Surrogate-model predictions for materials that may not exist:

- cubic SrFe5Si4Rh (F-43m): ML-DFT (r2SCAN) Re εr at 633 nm wavelength 0.7